We used a machine-learned model to estimate what the named method would give for every value below; these are not calculations or measurements. Some random noise has been added.

We consider an interface between ScPd2Ga (relaxed from COD 1523491) and Si(001) containing one chlorine atom in an interstitial position (remark: an idealized interface), for which the surrogate r2SCAN segregation energy (best interface site versus semiconductor bulk, negative values favour pile-up) is -2.80 eV.
Surrogate HSE06 pairing energy for neutral defects (energy cost of separating the pair) for a substitutional Y impurity at the Ge site paired with a substitutional Ni impurity at the Ge site (Y_Ge–Ni_Ge) in zinc-blende SiGe (alloy in an ordered configuration): 1.2 eV.
Q: What is the surrogate HSE06 E$_{b}$ (neutral defects, energy cost of separating the pair) for the (H$_\text{O}$ + Br$_\text{O}$) complex in A-La$_{2}$O$_{3}$? A: about 2.65 eV.
Note that the surrogate r2SCAN segregation energy (minimum dopant energy over interface sites minus its energy within the semiconductor) for interstitial chlorine at the interface of TaGe2 on Si(001) (remark: an idealized interface) is -1.7 eV.
The value we adopt for the surrogate HSE06 association energy for neutral pair from neutral constituents (energy cost of separating the pair) of Na on Si's site next to interstitial Ru in zinc-blende SiGe (F-43m, an ordered alloy) is 2.39 eV.
Density functional theory with surrogate HSE06 puts the pairing energy (neutral defects, energy cost of separating the pair) for interstitial Pd next to interstitial Zr in zinc-blende SiGe (F-43m, an ordered alloy) at about 1.6 eV.
In this work, the segregation energy (best interface site versus semiconductor bulk, negative values favour pile-up) for interstitial hafnium sitting between the Cr3Si film and the SiGe(110) surface (remark: an idealized interface) at the surrogate r2SCAN level is -3.5 eV.
For the best-site segregation energy of interstitial gold sitting between the MoNi4 film and the Si(111) surface (remark: an idealized interface), surrogate r2SCAN yields -1.8 eV.
If you need the interstitial trapping energy for the complex formed when tungsten at an interstitial site joins the Al2V complex in diamond-cubic germanium (#227) (remark: all defects neutral), surrogate HSE06 gives 3.2 eV.
For interstitial Al next to interstitial Nb in hexagonal La2O3 (P-3m1), surrogate HSE06 gives the binding energy (positive if they attract) (between neutral defects) as -0.21 eV.
The surrogate HSE06 value of the binding energy of the complex (energy released on pairing) for neutral defects for a Sc–Re defect pair (Sc_Si–Re_Ge) in zinc-blende Si0.5Ge0.5 (ordered mixed crystal) is about 1.8 eV.
If surrogate HSE06 is used for a complex of Ta incorporated on the Si sublattice and a vacant Si site in β-silicon nitride, the resulting binding energy (positive if bound) for neutral pair from neutral constituents is 5.05 eV.
The short answer is that the surrogate r2SCAN+rVV10 relaxed interfacial work of separation for the K(110)/B-terminated Ta2B(001) interface after the addition of a sheet density of 1.2e15 chlorine atoms per cm² (remark: this method has passed no lab check, and failed one on pairs that react) is 0.30 J m-2.
For the interfacial work of separation (both surfaces relaxed, impurity retained by the one that binds it more strongly) of ZrN(110) covered first with 6.2 atoms/nm² of boron and then with Sn(100) (remark: not checked against measurements), surrogate r2SCAN yields 1.4 J m-2.
Based on surrogate HSE06, the binding energy (positive if they attract) (between neutral defects) for a F–Ag defect pair (F$_\text{Ge}$–Ag$_\text{Ge}$) in diamond-cubic Ge (Fd$\bar{3}$m) is estimated at about 1.9 eV.
Going by surrogate r2SCAN, the segregation energy per atom (most stable interface position minus a position inside the semiconductor) for the Er5Si3/SiGe(001) interface with interstitial sulfur (remark: an idealized interface) should be -6.3 eV.
